Estimates, from a fitted model

For each compound: ML-estimated band gap [electron volts]; ML-estimated thermal conductivity [W/mK]; ML-estimated fusion temperature [K]
ZnSe$_{0.6}$H$_3$S$_{1.4}$C$_6$ = 2.6, 2.4, 616
ZnAl$_{0.95}$Ga$_{0.05}$NO = 3.9, 10, 2063
Ta$_{0.94}$Au$_{0.06}$Tl$_3$S$_4$ = 2.1, 0.39, 888
ZrNF0.04Cl0.96 = 2.8, 6.6, 1607
Cs$_4$Sr$_{0.05}$Hg$_{0.95}$Se$_4$HO$_{0.5}$ = 1.8, 0.34, 749
Cu2 Ni3 O9 Sr4 = 1.3, 3.4, 1721
F2 O9 Sr2 Ti4 = 3.1, 2.2, 1809
Ti6Tl5AgSe26.73O0.27 = 0.9, 0.68, 932
Gd2 Mn1 O5 Sr1 = 3.0, 1.8, 2111
B12 Ba8 Ga10 O41 = 4.6, 2.9, 1518
Cs3 Si1 = 1.2, 0.60, 566
Hf0.04Zr0.96S3 = 2.0, 4.8, 1540
Al$_{0.4}$In$_{0.6}$N = 2.4, 20, 1931
Ho1 K1 O2 S6 (P2$_1$/c) = 2.6, 1.2, 749
Sn$_{0.01}$Ge$_{1.99}$Sb$_2$Te$_5$ (Fm$\bar{3}$m) = 0.48, 0.54, 754
S4 Sm4 Te4 Ti1 = 0.21, 0.72, 1615
NaRh0.99In0.01O2 = 1.8, 9, 1683
Fe1.91Sn0.09O3 = 2.2, 8, 1713
NaSm(TiS3)2 (P21/c) = 0.9, 0.9, 1281
Ba1 S4 Y2 = 3.0, 1.9, 1970
Zn0.95Co0.05I2O6 = 3.5, 1.3, 705
Zn5Ti4O13 (I4/mmm) = 3.5, 3.1, 1617
KP4IO6 = 4.3, 3.1, 776
Ca1 O6 Sr2 Tl2 = 2.5, 1.7, 1669
Na2TiAg2S4 = 2.1, 0.73, 1070
B2 Ba1 Li4 O6 = 6.4, 2.1, 1345
ZrNBr0.42Cl0.58 = 2.7, 5.7, 1582
Cd$_{0.96}$Zn$_{0.04}$S = 2.5, 8, 1623
Cl5 Cs2 Cu1 Li3 S1 = 3.2, 0.57, 717
Cs2 Hf1 O3 = 4.9, 1.2, 1520
Br1 N1 Sn1 = 2.2, 6.8, 973
Br2 Te3 = 1.3, 0.73, 571